Surrogate-model predictions

surrogate r²SCAN+rVV10 predicts that a film of Cr₃C₂ (101) [Pnma] on Co₂MnGa (110) [Fm3̄m] has a work of separation of 4.36 J/m2.
surrogate r²SCAN+rVV10 predicts that a film of V₃B₄ (110) [Immm] on RbLaSe₂ (101̄4) [R3̄m] (remark: this method failed a lab check: work of separation) has a work of separation of 1.05 J/m2.
surrogate r²SCAN+rVV10 predicts that a film of Hf₂Te (100) [C2/m] on RuAl (110) [Pm3̄m] has a work of separation of 2.76 J/m2.
surrogate r²SCAN+rVV10 gives I4/mcm Mo5Si3(100) on I41/amd Zr9S2(001) a work of separation of 4.06 J/m2.
surrogate r²SCAN+rVV10 gives Fm-3m VN(100) on Fm-3m NbC(100) a work of separation of 1.52 J/m2.
surrogate r²SCAN+rVV10 predicts that a film of Zn (101̄0) [P6₃/mmc] on TiSi₂ (001) [Cmcm] has a work of separation of 1.74 J/m2.
surrogate r²SCAN+rVV10 gives a film of TiSe (101̄0) [P6₃/mmc] on RuAl (100) [Pm3̄m] a work of separation of 4.12 J/m2.
surrogate r²SCAN+rVV10 gives Pm-3m YPt3(100) on Fddd Sc2Te3(001) (remark: this method failed a lab check: work of separation) a work of separation of 1.86 J/m2.